Machine-learning estimates, not calculations

Calculations on the 1NN complex of Ge on the Ga sublattice with one Mn atom in place of a host Ga atom in β-Ga2O3 with ML-predicted HSE06 (remark: shallow levels aren't counted) yield a position of the +3/+2 level above the VBM of 0.23 eV. With ML-estimated r2SCAN, we obtain for B migration by the interstitial mechanism in ZrO2 (P21/c) (monoclinic, charge -1) a kinetic barrier to long-range diffusion of 1.78 eV. Calculations on Sb on B's site next to Y on B's site in bulk hexagonal BN with estimated HSE06 yield a binding energy when E_F lies at the conduction band's bottom of 0.83 eV. With ML-predicted HSE06, we obtain for the nearest-neighbour configuration of one Hf atom in place of a host W atom and La on the W sublattice in 2H-WSe2 (remark: shallow levels aren't counted) a 0/-1 level below the conduction band minimum of 1.21 eV.